# Approximate values from a learned model for materials that may not exist

Calculations on Zn$_{4}$Pd$_{3}$ (I4/mmm, tetragonal) with ML-DFT (r2SCAN) yield a Drude plasma frequency of 6.89 eV. Calculations on Zr$_{2}$NbBi (P4$_{2}$/mmc, tetragonal) with an ML model of a sum over the Fermi surface (r2SCAN on LDA's structure, without spin-orbit coupling) yield an average plasma frequency ω$_{p}$ of 3.40 eV. Calculations on ScYbSe$_{3}$ (Cmcm, orthorhombic) with ML-r2SCAN+rVV10 yield a Drude plasma frequency of 0.66 eV. With ML-DFT (r2SCAN), we obtain for Zr$_{3}$VSi$_{2}$ (Fmm2, orthorhombic) a Drude plasma frequency of 2.41 eV. With ML-DFT (r2SCAN), we obtain for Sr$_{5}$Ag$_{3}$ (I4/mcm, tetragonal) a Drude plasma frequency of 2.37 eV. Calculations on HfMo2Si (Pnna) with ML-DFT (r2SCAN) yield a Drude plasma frequency of 2.47 eV. Calculations on Ni5CuGe2 (R32) with ML-DFT (r2SCAN) yield a Drude plasma frequency of 3.75 eV. Calculations on ScFeRu (Imma, orthorhombic) with ML-DFT (r2SCAN) yield an intraband plasma energy at the r2SCAN level of 3.90 eV. With ML-DFT (r2SCAN), we obtain for Tb$_{2}$Zn$_{22}$NiRh (C2/m, monoclinic) a Drude plasma frequency of 4.08 eV. With ML-DFT (r2SCAN), we obtain for Sc$_{6}$Pb$_{2}$PSe$_{3}$ (P$\bar{1}$, triclinic) a Drude plasma frequency of 2.69 eV. Calculations on ordered Nb$_{3}$In$_{0.5}$Ga$_{0.5}$ (P312, trigonal) with ML-DFT (r2SCAN) yield a Drude plasma frequency of 3.53 eV. Calculations on Sc$_{4}$BeB$_{6}$ (Cmmm, orthorhombic) with ML-DFT (r2SCAN) yield a Drude plasma frequency of 3.71 eV. With ML-DFT (r2SCAN), we obtain for V$_{2}$Rh$_{3}$Pd$_{3}$ (P$\bar{6}$m2, hexagonal) a Drude plasma frequency of 3.56 eV. Calculations on Y$_{3}$Au$_{4}$Sn$_{2}$Si$_{2}$ (Immm, orthorhombic) with ML-DFT (r2SCAN) yield a Drude plasma frequency of 2.92 eV. With ML-DFT (r2SCAN), we obtain for HoScMg (Pnma, orthorhombic) a Drude plasma frequency of 1.98 eV. With ML-DFT (r2SCAN), we obtain for HfZr$_{2}$Ge (P4/mmm, tetragonal) a Drude plasma frequency of 4.21 eV.